These calculated values have been blurred a little, so none is exact

{"compound": "AlN (aluminum nitride)", "system": "Ca_Al–Li_Al pair", "method": "approximate DFT-HSE06", "pair binding energy (positive if bound) for neutral defects [eV]": 0.36}
{"compound": "monoclinic HfO2", "space_group": "P21/c", "system": "Mg on Hf's site next to Ti on Hf's site", "method": "approximate DFT-HSE06", "pair binding energy (positive if bound) for EF at midgap [eV]": 0.02}
{"compound": "4H-silicon carbide", "system": "Cl_C–C_i pair", "method": "approximate DFT-HSE06", "remark": "Cl_C–C_i(-1) has rearranged away from the named sites", "pair binding energy (positive if bound) for Cl_C (q = 0) + C_i (q = -1) → (Cl_C-C_i) (q = -1) [eV]": 2.84}
{"compound": "GaAs (gallium arsenide)", "system": "C_As–Cu_Ga pair", "method": "approximate DFT-HSE06", "pair binding energy (positive if bound) for C_As (q = -1) + Cu_Ga (q = 0) → (C_As-Cu_Ga) (q = -1) [eV]": -0.17}
{"compound": "zinc-blende SiGe", "space_group": "F-43m, No. 216", "system": "Sb_Si–V_Si pair, an ordered alloy", "method": "approximate DFT-HSE06", "remark": "Sb_Si–v_Si(-1) can rearrange into a lower defect; Sb_Si–v_Si can rearrange into a lower defect", "pair binding energy (positive if bound) for Sb_Si (q = +1) + V_Si (q = -2) → (Sb_Si-V_Si) (q = -1) [eV]": 0.94}
{"compound": "β-Ga2O3", "space_group": "C2/m", "system": "C on O's site next to Si on Ga's site", "method": "approximate DFT-HSE06", "pair binding energy (positive if bound) for C_O (q = 0) + Si_Ga (q = +1) → (C_O-Si_Ga) (q = +1) [eV]": -0.14}
{"compound": "GaN (gallium nitride)", "system": "F_i–H_i pair", "method": "approximate DFT-HSE06", "remark": "F_i–H_i can rearrange into a lower defect; F_i can rearrange into a lower defect", "pair binding energy (positive if bound) for neutral defects [eV]": 3.69}
{"compound": "α-quartz silica", "space_group": "P3221, No. 154", "system": "Ge_Si–S_O pair", "method": "approximate DFT-HSE06", "remark": "Ge_Si–S_O(+3) may not be converged; the host may rearrange around Ge_Si–S_O(+3); S_O(+2) may not be converged; the host may rearrange around S_O(+2)", "pair binding energy (positive if bound) for EF at the VBM [eV]": 1.64}